Approximate values from a learned model for known or invented materials (not first-principles results).

ML-r2SCAN+rVV10 gives W (110) on Nb2C (01−12) (anti-CdI2 type) (remark: this method failed a lab check) a work of separation of 4.27 J/m².